Machine-learning estimates, not calculations

{"formula": "4H-silicon carbide", "sg": "P63mc", "case": "Au-vacancy pair (Au_C–V_Si)", "xc": "estimated HSE06", "pairing energy (positive means attraction) for Au_C^{×} + V_Si′ → (Au_C–V_Si)′ [eV]": 4.46}
{"formula": "polar orthorhombic hafnium oxide", "sg": "Pca21", "case": "interstitial vanadium diffusion, neutral", "xc": "surrogate r²SCAN", "migration barrier [eV]": 2.26}